Rough figures, taken from calculations and perturbed at random

* θ-aluminium oxide (space group C2/m), Mg substituting for Al neighboring a vacancy on the Al sublattice: approximate HSE06 hybrid DFT (remark: Mg_Al–v_Al(+2) can rearrange into a lower defect; the host may rearrange around Mg_Al–v_Al(+2); the host may rearrange around Mg_Al–v_Al(+1); Mg_Al–v_Al can rearrange into a lower defect) (1+/2+) charge transition level above the VBM 0.13 eV
* c-silicon, substitutional B neighboring substitutional Te: approximate HSE06 hybrid DFT pairing energy (isolated defects minus complex) for B_Si¹⁻ + Te_Si²⁺ -> (B_Si–Te_Si)¹⁺ 1.09 eV
* wurtzite aluminum nitride (space group P63mc), Zn substituting for Al neighboring a vacancy on the Al sublattice: approximate HSE06 hybrid DFT (remark: Zn_Al–v_Al(+1) can rearrange into a lower defect; Zn_Al–v_Al can rearrange into a lower defect; v_Al can rearrange into a lower defect) pairing energy (isolated defects minus complex) for Zn_Al⁰ + V_Al¹⁺ -> (Zn_Al–V_Al)¹⁺ 0.35 eV
* monoclinic gallia, Cl substituting for O neighboring Fe substituting for Ga: approximate HSE06 hybrid DFT pairing energy (isolated defects minus complex) for Cl_O¹⁺ + Fe_Ga⁰ -> (Cl_O–Fe_Ga)¹⁺ -0.35 eV
* tetragonal stannous oxide, migration of the Mn interstitial, +2 charge state, unpaired electrons: 5: approximate HSE06 hybrid DFT migration barrier within the (0 0 1) plane 1.16 eV
* monoclinic zirconium oxide (space group P21/c), Al substituting for Zr neighboring a H interstitial: approximate HSE06 hybrid DFT pairing energy (isolated defects minus complex) for Al_Zr⁰ + H_i¹⁺ -> (Al_Zr–H_i)¹⁺ 0.57 eV
* alpha-quartz SiO2 (space group P3221), Hf on Si's site next to interstitial O: approximate HSE06 hybrid DFT (2-/1-) charge transition level above the VBM 4.43 eV
* 2H-molybdenum(IV) sulfide, Re substituting for Mo neighboring a vacancy on the S sublattice: approximate HSE06 hybrid DFT (0/1+) charge transition level above the VBM -0.23 eV
* calcium fluoride (space group Fm-3m), La substituting for Ca neighboring Na substituting for Ca: approximate HSE06 hybrid DFT (remark: the host may rearrange around La_Ca–Na_Ca(-2); the host may rearrange around La_Ca(-2); some electrons of La_Ca(-2) may be the host's own; a lower state of La_Ca(-2) may be missing) pairing energy (isolated defects minus complex) for Fermi level at the conduction band minimum -0.3 eV
* 4H-silicon carbide, N interstitial: approximate HSE06 hybrid DFT (remark: N_i can rearrange into a lower defect) (1-/0) charge transition level below the CBM 0.85 eV
* hexagonal boron nitride, migration of the Zn interstitial, neutral: approximate r2SCAN meta-GGA migration barrier within the (0 0 1) plane 0.28 eV
* bixbyite indium sesquioxide, F substituting for O neighboring Hf substituting for In: approximate HSE06 hybrid DFT pairing energy (isolated defects minus complex) for F_O¹⁺ + Hf_In¹⁺ -> (F_O–Hf_In)²⁺ -0.46 eV
* IGZO (space group P2/m), N substituting for O neighboring a vacancy on the O sublattice, an ordered alloy: approximate HSE06 hybrid DFT (1+/2+) charge transition level below the CBM 1.93 eV
* hexagonal gallium(III) nitride, Fe substituting for Ga neighboring O substituting for N: approximate HSE06 hybrid DFT (0/1+) charge transition level above the VBM 1.95 eV
* monoclinic hafnium dioxide, Nb substituting for Hf neighboring a N interstitial: approximate HSE06 hybrid DFT (remark: Nb_Hf–N_i(-3) can rearrange into a lower defect; Nb_Hf–N_i can rearrange into a lower defect) (4-/3-) charge transition level above the VBM 5.48 eV
* zincite (zinc(II) oxide), Ag substituting for Zn neighboring a H interstitial: approximate HSE06 hybrid DFT pairing energy (isolated defects minus complex) for Ag_Zn¹⁻ + H_i¹⁺ -> (Ag_Zn–H_i)⁰ 1.25 eV